Machine-learning estimates, not calculations

ML-HSE06 gives a Bi_C-F_i pair in diamond (carbon) (remark: shallow levels aren't counted) a (0/-) thermodynamic transition level above the valence band edge of 4.64 eV.
estimated HSE06 predicts that C on Sn's site next to N on O's site in rutile SnO2 (P42/mnm) (remark: shallow levels aren't counted) has a (3+/2+) thermodynamic transition level above the valence band edge of 1.48 eV.